Estimated by a model fitted to DFT

molybdenite (MoS2) in P63/mmc, Si_S-Ti_Mo complex; surrogate HSE06; complex binding energy, Si_S(0) + Ti_Mo(0) + h⁺ → Si_S–Ti_Mo(+1) 0.73 eV